Compound	Space group	Case	Method	Remark	Result
ML SnSe contacted by PtTe	-	-	ML-r2SCAN+rVV10 with HSE06 band edges	this method failed a lab check	E_c − E_F at the interface 1.23 eV
GaIrPd4	Pnma, orthorhombic	-	ML-DFT-r2SCAN	-	unscreened plasma frequency 3.40 eV
Fm-3m Rh(110) on F-43m ZnSe(110)	-	-	ML-r2SCAN+rVV10 with HSE06 band edges	this method failed a lab check	E_c − E_F at the interface 0.91 eV
Be7HgTe8	R3m, rhombohedral	aluminum substitutional on beryllium	ML-r2SCAN+rVV10 with HSE06 band edges	further charges may be stable	donor level (+1/0) above E_v 1.66 eV
ZnCo4Ti3	R-3m, rhombohedral	-	ML-DFT-r2SCAN	-	formation energy per atom -0.36 eV per atom
CaSi/Ga2AsP(110)	-	-	ML-DFT-r2SCAN	-	γ_int -0.40 J m⁻²
2L-In2Se5	-	-	ML-r2SCAN+rVV10	this method failed a lab check	work of separation W_sep 0.317 J m⁻²
cadmium selenate	Pmn2_1, orthorhombic	-	ML-DFT-r2SCAN	-	static dielectric constant κ 8.4
a-As93S7 (at.%)	-	-	ML-r2SCAN+rVV10	a learned potential made the glass	density 4.60 g/cm3
In2Cu2SeS3	C2, monoclinic	nitrogen substitutional on selenium	ML-r2SCAN with HSE06 band edges	further charges may be stable	acceptor level (0/-1) above E_v 0.16 eV
Rh7Zr4Ge6	Im-3m, cubic	-	ML-DFT-r2SCAN	-	unscreened plasma frequency 2.13 eV
GaCuSeS	I2_12_12_1, orthorhombic	-	ML-DFT-r2SCAN	-	average LTC at room temperature excluding isotope scattering, from r2SCAN Boltzmann transport calculations 7.3 W/m·K